Predictions of a model fitted to DFT (not simulated directly):

amorphous Zr59Nb41 oxide by ML-r²SCAN with HSE06's shift (remark: a learned potential made the glass; this method failed a lab check) -> predicted Tauc gap 4.35 eV
amorphous HfLuSrOx (Hf:Lu:Sr = 82:10:8) by ML-r²SCAN with HSE06's shift (remark: a learned potential made the glass; this method failed a lab check) -> predicted Tauc gap 5.51 eV
amorphous Ni87Ta13 oxide by ML-r²SCAN with HSE06's shift (remark: a learned potential made the glass; this method failed a lab check) -> predicted Tauc gap 4.19 eV
amorphous Ti46Si32Al22 oxide by ML-r²SCAN with HSE06's shift (remark: a learned potential made the glass; this method failed a lab check) -> predicted Tauc gap 4.36 eV
amorphous Al0.46Ti0.45Mg0.09Ox by ML-r²SCAN with HSE06's shift (remark: a learned potential made the glass; this method failed a lab check) -> predicted Tauc gap 4.25 eV
amorphous Ta0.59Ge0.21Si0.12W0.08Ox by ML-r²SCAN with HSE06's shift (remark: a learned potential made the glass; this method failed a lab check) -> predicted Tauc gap 4.62 eV
amorphous Pb–Si–Te (29 at.% Pb, 23 at.% Si and 48 at.% Te) by ML-r²SCAN with HSE06's shift (remark: a learned potential made the glass; this method failed a lab check) -> predicted Tauc gap 0.94 eV
amorphous Sb–Se (12 at.% Sb and 88 at.% Se) by ML-r²SCAN with HSE06's shift (remark: a learned potential made the glass; this method failed a lab check) -> predicted Tauc gap 1.30 eV
amorphous Zr57Al43 oxide by ML-r²SCAN with HSE06's shift (remark: a learned potential made the glass; this method failed a lab check) -> predicted Tauc gap 5.31 eV
amorphous Si-Al-Ca-O-N (cation ratio Si:Al:Ca = 45:43:12, N/(N+O) = 0.1) by ML-r²SCAN with HSE06's shift (remark: a learned potential made the glass; this method failed a lab check) -> predicted Tauc gap 5.90 eV
amorphous Ti75Al14Zn11 oxide by ML-r²SCAN with HSE06's shift (remark: a learned potential made the glass; this method failed a lab check) -> predicted Tauc gap 4.07 eV
amorphous Ti–Sn–Sb–Te (39 at.% Ti, 4 at.% Sn, 11 at.% Sb and 46 at.% Te) by ML-r²SCAN with HSE06's shift (remark: a learned potential made the glass; this method failed a lab check) -> predicted Tauc gap 1.41 eV
amorphous Al0.4Si0.3Ca0.3Ox by ML-r²SCAN with HSE06's shift (remark: a learned potential made the glass; this method failed a lab check) -> predicted Tauc gap 6.10 eV
amorphous As41Ge27Te20Se12 by ML-r²SCAN with HSE06's shift (remark: a learned potential made the glass; this method failed a lab check) -> predicted Tauc gap 0.68 eV
amorphous Si25Sb15Te51Se9 by ML-r²SCAN with HSE06's shift (remark: a learned potential made the glass; this method failed a lab check) -> predicted Tauc gap 1.17 eV
amorphous Sn0.58Ga0.26Hf0.1Si0.06Ox by ML-r²SCAN with HSE06's shift (remark: a learned potential made the glass; this method failed a lab check) -> predicted Tauc gap 2.83 eV